Approximate values from a learned model for materials that may not exist:

MnO(100) with a LaRh(010) overlayer by ML-r²SCAN+rVV10 with HSE06 band edges (remark: this method failed a lab check) -> Schottky barrier height for electrons 0.90 eV
P63/mmc Ho(0001) on P63/mmc InSe(0001) by ML-r²SCAN+rVV10 with HSE06 band edges (remark: this method failed a lab check; 4f levels left out) -> Schottky barrier height for electrons 0.75 eV
SrO(100) with a NdMg2(110) overlayer by ML-r²SCAN+rVV10 with HSE06 band edges (remark: this method failed a lab check; 4f levels left out) -> Schottky barrier height for electrons 0.62 eV
tetragonal BaTiO3(100) with a RuO2(100) overlayer by ML-r²SCAN+rVV10 with HSE06 band edges (remark: this method failed a lab check) -> Schottky barrier height for electrons 1.29 eV
Ba3In2O6(001) with a TiN(100) overlayer by ML-r²SCAN+rVV10 with HSE06 band edges (remark: this method failed a lab check) -> Schottky barrier height for electrons -0.49 eV
Y2O3(110) with a NbIr3(110) overlayer by ML-r²SCAN+rVV10 with HSE06 band edges (remark: this method failed a lab check) -> Schottky barrier height for electrons 1.67 eV
K2Te(111) with an AlB2-type YSi2(10-10) overlayer by ML-r²SCAN+rVV10 with HSE06 band edges (remark: this method failed a lab check) -> Schottky barrier height for electrons 1.62 eV
Ag2O(110) with an Ag(111) overlayer by ML-r²SCAN+rVV10 with HSE06 band edges (remark: this method failed a lab check) -> Schottky barrier height for electrons 0.25 eV
CuInSe2(110) with a RuAl(110) overlayer by ML-r²SCAN+rVV10 with HSE06 band edges (remark: this method failed a lab check) -> Schottky barrier height for electrons -0.24 eV
Cu2HgSiTe4(110) with a ScAl3(100) overlayer, fit 3 by ML-r²SCAN+rVV10 with HSE06 band edges (remark: this method failed a lab check) -> Schottky barrier height for electrons 0.26 eV
MgTe(11-20) with a NdSe(100) overlayer by ML-r²SCAN+rVV10 with HSE06 band edges (remark: this method failed a lab check; 4f levels left out) -> Schottky barrier height for electrons 0.81 eV
Ca3VN3(001) with a TiGe2(001) overlayer by ML-r²SCAN+rVV10 with HSE06 band edges (remark: this method failed a lab check) -> Schottky barrier height for electrons 0.61 eV
cubic CdSe(111)A with a Ti2AlC(0001) overlayer, fit 3 by ML-r²SCAN+rVV10 with HSE06 band edges (remark: this method failed a lab check) -> Schottky barrier height for electrons -0.17 eV
LiTa3O8(110) with a NbIr(101) overlayer by ML-r²SCAN+rVV10 with HSE06 band edges (remark: this method failed a lab check) -> Schottky barrier height for electrons 0.63 eV
P63/mmc Cd(0001) on F-43m AlAs(110) by ML-r²SCAN+rVV10 with HSE06 band edges (remark: this method failed a lab check) -> Schottky barrier height for electrons 0.97 eV
Fm-3m Au(100) on F-43m AlP(110) by ML-r²SCAN+rVV10 with HSE06 band edges (remark: this method failed a lab check) -> Schottky barrier height for electrons 0.93 eV
Ag2ZnSnS4(001) with a Ta5B6(010) overlayer by ML-r²SCAN+rVV10 with HSE06 band edges (remark: this method failed a lab check) -> Schottky barrier height for electrons 0.31 eV
BeO(10-10) with a LaMg3(111) overlayer by ML-r²SCAN+rVV10 with HSE06 band edges (remark: this method failed a lab check) -> Schottky barrier height for electrons 4.04 eV
C2/m NbSb2(001) on P63/mmc MoTe2(0001), fit 2 by ML-r²SCAN+rVV10 with HSE06 band edges (remark: this method failed a lab check) -> Schottky barrier height for electrons 0.33 eV
IrP3(110) with a LaCd(110) overlayer by ML-r²SCAN+rVV10 with HSE06 band edges (remark: this method failed a lab check) -> Schottky barrier height for electrons 1.00 eV
P-421c Pd4Se(001) on I-42d ZnSiAs2(100), fit 2 by ML-r²SCAN+rVV10 with HSE06 band edges (remark: this method failed a lab check) -> Schottky barrier height for electrons 1.17 eV
LaCuO2(01-12) with a NbAs(001) overlayer by ML-r²SCAN+rVV10 with HSE06 band edges (remark: this method failed a lab check) -> Schottky barrier height for electrons 1.13 eV
SnO2(100) with a PrPt2(110) overlayer by ML-r²SCAN+rVV10 with HSE06 band edges (remark: this method failed a lab check; 4f levels left out) -> Schottky barrier height for electrons -0.42 eV
Y2O3(110) with a LuS(100) overlayer by ML-r²SCAN+rVV10 with HSE06 band edges (remark: this method failed a lab check) -> Schottky barrier height for electrons 0.80 eV
Pm-3m HoHg(110) on R-3c GaBO3(10-14) by ML-r²SCAN+rVV10 with HSE06 band edges (remark: this method failed a lab check; 4f levels left out) -> Schottky barrier height for electrons 1.39 eV
GaSb(110) with a Nb3B2(100) overlayer by ML-r²SCAN+rVV10 with HSE06 band edges (remark: this method failed a lab check) -> Schottky barrier height for electrons 0.49 eV
SrS(100) with a Cu(110) overlayer by ML-r²SCAN+rVV10 with HSE06 band edges (remark: this method failed a lab check) -> Schottky barrier height for electrons 0.76 eV
cubic CdS(110) with a TiN(100) overlayer by ML-r²SCAN+rVV10 with HSE06 band edges (remark: this method failed a lab check) -> Schottky barrier height for electrons 0.08 eV
ZnSb(001) with a NbGa3(112) overlayer by ML-r²SCAN+rVV10 with HSE06 band edges (remark: this method failed a lab check) -> Schottky barrier height for electrons 0.47 eV
MgF2(100) with a B13C2(01-12) overlayer, fit 2 by ML-r²SCAN+rVV10 with HSE06 band edges (remark: this method failed a lab check) -> Schottky barrier height for electrons 2.77 eV
KH(100) with a Fe(110) overlayer, fit 2 by ML-r²SCAN+rVV10 with HSE06 band edges (remark: this method failed a lab check) -> Schottky barrier height for electrons 0.96 eV
MgO(100) with a CaTi2O4(001) overlayer by ML-r²SCAN+rVV10 with HSE06 band edges (remark: this method failed a lab check) -> Schottky barrier height for electrons 2.21 eV